Rough figures, taken from calculations and perturbed at random

Calculations on the N_O–Cl_O pair in corundum (alumina) with approximate HSE yield an ε(+/0) − E_v of 2.53 eV.
With approximate HSE, we obtain for Lu on Hf's site next to Y on Hf's site in monoclinic HfO2 (P21/c) an ε(0/2-) − E_v of 1.04 eV.